Crystal  Symmetry  System  Functional  Remark  Result
AlCu<sub>48</sub>Sn<sub>15</sub>  Fmm2  -  ML-DFT (r2SCAN)  -  formation energy 0.0 eV per atom
amorphous Zn<sub>23</sub>Sn<sub>15</sub>Te<sub>55</sub>Se<sub>7</sub>  -  -  ML-r2SCAN+rVV10  a learned potential made the glass  density 5.6 g/cm³
HfTe<sub>3</sub>  P2<sub>1</sub>/m  -  ML-r2SCAN+rVV10  -  bulk modulus 35 GPa
K<sub>9</sub>AlW<sub>4</sub>O<sub>18</sub>  Pm  (11-1)-oriented surface  an ML model of the study of adsorption in HSE06 (starting from r2SCAN's structures)  -  adsorption energy of S by HSE06 0.6 eV
InAsP (25% P)–InAlAs (37.5% In) heterointerface, strained to GaSb (001)  -  -  ML-HSE06 with spin–orbit coupling  this method failed a lab check  hole barrier from the first layer into the second 0.0 eV
Nb<sub>6</sub>AgSe<sub>2</sub>I<sub>7</sub>Cl<sub>8</sub>  P2<sub>1</sub>/c  -  ML-rev-vdW-DF2  -  formation energy -1.0 eV per atom
Mn2FeAg3Pd6  Fm-3m  -  ML-DFT (r2SCAN)  -  estimated band gap 0.0 eV
TaMn2Fe5  I4/mmm  -  ML-DFT (r2SCAN)  -  resistivity at 300 K 43 μΩ cm
In0.625Al0.375P/AlAs on GaSb(001)  -  -  ML-HSE06 with spin–orbit coupling  this method failed a lab check  electron barrier from the first layer into the second -0.1 eV
MnB/AlGaSb<sub>2</sub>(001)  -  -  ML-r2SCAN with HSE06 band edges  this method failed a lab check  electron barrier 0.5 eV
LiCaVO<sub>4</sub>  Cmcm  -  ML-DFT (r2SCAN)  -  electronic permittivity 3.4
HgSi(BO3)2  R-3  (01-12) surface  ML-DFT (r2SCAN)  -  ionization potential 7.8 eV
Sr<sub>3</sub>N<sub>2</sub>  Pm  -  ML-r2SCAN+rVV10  -  estimated band gap 0.7 eV
RaCaF<sub>4</sub>  Cmc2<sub>1</sub>  -  ML-DFT (r2SCAN)  -  electronic permittivity 2.3
Y<sub>2</sub>MnSiSe<sub>4</sub>  P-3m1  neutral Se vacancy defect, in the selenium-rich limit  ML-hybrid DFT (HSE06)  -  formation energy 3.6 eV
amorphous Si56Al44 oxynitride with 33% N  -  -  an ML model of a learned potential  -  density 2.8 g/cm³
amorphous Si<sub>33</sub>Sb<sub>13</sub>Te<sub>39</sub>Se<sub>15</sub>  -  -  ML-r2SCAN+rVV10  a learned potential made the glass  Young's modulus 21 GPa
InSbS<sub>3</sub>  Cmc2<sub>1</sub>  -  ML-hybrid DFT (HSE06)  -  electronic permittivity 9
Ca<sub>4</sub>MnO<sub>5</sub>  C2/m  -  ML-r2SCAN+U  -  mean electron effective mass 0.7 electron masses
Ba<sub>5</sub>Ta<sub>4</sub>O<sub>15</sub>  P-3m1  K replacing Ba, at the allowed chemical potentials that minimize its formation energy  ML-r2SCAN with HSE06 band edges  further charges may be stable  formation energy with Fermi level in mid gap -0.1 eV
Ce<sub>3</sub>InGaNi<sub>5</sub>  I4/mmm  (112)-oriented surface  ML-DFT (r2SCAN)  -  work function 3.1 eV
HfV<sub>2</sub>F<sub>8</sub>  C2/m  -  ML-r2SCAN+U  -  estimated band gap 2.7 eV
Ag<sub>2</sub>NbIn  Fm-3m  -  ML-DFT (r2SCAN)  -  bulk modulus 123 GPa
amorphous (SiO<sub>2</sub>)<sub>0.55</sub>(MgO)<sub>0.45</sub>  -  -  ML-hybrid DFT (HSE06)  a learned potential made the glass  estimated gap with tail states 5.4 eV